Machine-learning estimates, not calculations

According to ML-hybrid DFT (HSE06), Sc on Ga's site next to interstitial Fe in wurtzite GaN (space group P63mc) has an E_bind (neutral pair from neutral constituents, > 0 is attractive) of 0.34 eV.
According to ML-predicted hybrid DFT (HSE06), Al on In's site next to Fe on In's site in bixbyite In2O3 (space group Ia-3) (remark: shallow levels aren't counted) has a trap depth E_c − E_t (2+/+) of 2.33 eV.
At the ML-estimated hybrid DFT (HSE06) level, the Li_Sc–Y_Sc pair in cubic Sc₂O₃ shows an E_bind (neutral pair from neutral constituents, > 0 is attractive) of 0.42 eV.
According to ML-hybrid DFT (HSE06), Cl on Si's site next to S on Si's site in diamond cubic Si (space group Fd-3m) (remark: shallow levels aren't counted) has a trap level E_t − E_v (3+/2+) of 0.29 eV.
According to ML-predicted hybrid DFT (HSE06), the N_B–P_B pair in cubic BN (remark: shallow levels aren't counted) has an acceptor ionization energy (0/−) of 5.23 eV.
According to ML-hybrid DFT (HSE06), the Si_Zn–Mnᵢ pair in Te1 Zn1 has an E_bind (Si_Zn⁰ + Mnᵢ⁰ -> (Si_Zn–Mnᵢ)⁰, > 0 is attractive) of 0.83 eV.
At the ML-estimated hybrid DFT (HSE06) level, the Sb_Zr–Oᵢ pair in Hf1 O4 Zr1 (space group Pc) (modeled as an ordered alloy) shows an E_bind (Fermi level at the host's own trapped hole's level, > 0 is attractive) of -0.85 eV.
According to ML-estimated hybrid DFT (HSE06), the O_Ge–P_Ge pair in zinc-blende SiGe (modeled as an ordered alloy) has an E_bind (O_Ge⁺ + P_Ge⁺ -> (O_Ge–P_Ge)²⁺, > 0 is attractive) of 0.09 eV.
At the surrogate hybrid DFT (HSE06) level, the Ba_Sn–F_O pair in rutile SnO₂ (space group P4₂/mnm) (remark: shallow levels aren't counted) shows an acceptor ionization energy (0/−) of 1.02 eV.
According to ML-hybrid DFT (HSE06), F on O's site next to interstitial C in rutile GeO2 (space group P42/mnm) has an E_bind (neutral pair from neutral constituents, > 0 is attractive) of 0.81 eV.
According to estimated hybrid DFT (HSE06), the Mg_Si–Sr_Si pair in α-quartz SiO₂ (remark: shallow levels aren't counted) has a trap depth E_c − E_t (2−/4−) of 2.72 eV.
At the surrogate hybrid DFT (HSE06) level, the C_O–Hᵢ pair in cubic Y₂O₃ shows an E_bind (neutral pair from neutral constituents, > 0 is attractive) of 3.69 eV.